{"formula": "Co₂NiLiF₈", "sg": "Cmmm", "xc": "ML-r2SCAN+U", "predicted VBM–CBM gap [eV]": 0.00}
{"formula": "ZnCaBaAsP", "sg": "P1", "xc": "ML-r2SCAN+rVV10", "predicted VBM–CBM gap [eV]": 0.89}
{"formula": "Ag2CrV3O8", "sg": "R-3", "xc": "ML-r2SCAN+U", "predicted VBM–CBM gap [eV]": 0.79}
{"formula": "EuY2Te4", "sg": "P2/m", "xc": "ML-r2SCAN+rVV10", "predicted VBM–CBM gap [eV]": 0.00}